Values estimated by a neural network for materials that may not exist (not first-principles results):

| Crystal | Symmetry | Case | Functional | Electron work function [eV] |
|---|---|---|---|---|
| Lu2Hf2ZrSi3 | Cmcm | (101) face | ML-r2SCAN | 3.8 |
| CaPd4Ag2 | I4/mmm | (112) face | ML-r2SCAN | 4.2 |